Estimates, from a fitted model

For each compound: ML-estimated high-frequency dielectric constant; ML-estimated energy of formation [eV/atom]; ML-estimated average atomic volume [Å³]
Nb2NiS5, 23 -1.00 18.30
Pnma Sb2Te0.8Se2.2, 26 -0.21 28.5
S8SnV4, 13 -1.00 18.09
B0.096Al0.544In0.13Ga0.23N, 4.6 -1.13 10.90
As13K3Mg2Si8, 8 -0.36 24.5
Sn2Bi2Te4Se, 34 -0.32 31.6
EuY2Sb2As2Zn2, 13 -1.02 25.0
Fm-3m Pb0.39Sn0.61Se, 29 -0.45 27.9
NiSI4, 7.0 -0.13 32.8
O8W3Zn2, 5.5 -1.95 11.05
Fe0.184Ni0.736O, 5.4 -1.34 9.54
Co2La12O22Te2, 4.4 -3.21 15.68
Mg2PbS3, 7.2 -1.27 20.6
Ca2Tl2O5, 4.8 -1.94 14.14
Ca2Mg2O22Sc12, 4.0 -3.76 11.59
SbF5, 2.0 -2.26 15.06
Zn0.25Ga0.75Sb2Ge, 18 -0.07 28.3
Cl6CsHgSc, 3.0 -1.88 29.8
Cs1.48Mg0.3Ti7.7O16, 4.8 -3.22 12.79
C2/m Na1.8K0.2CO3, 2.3 -1.96 11.98
O8PScTe2, 3.9 -2.16 13.77
Pnma GeHNbO5, 3.8 -2.18 12.09
orthorhombic perovskite GaO3Tb, 4.0 -3.12 11.17
R3 Ba3O9Sc4, 4.1 -3.61 14.70
MgO6PbSr3, 3.8 -2.58 14.36
H2INaO4, 2.9 -0.96 12.62
Fe0.44Ag0.56In2S4, 7.0 -0.65 22.2
F15Sc2Yb3, 2.0 -4.20 15.07
tellurium dichloride, 5.0 -0.51 29.7
Tm4Mn6Mo9O30, 5.3 -2.47 11.69
Si0.94Pd0.06, 15 -0.06 17.92
Fe4IrSb12, 26 -0.16 21.6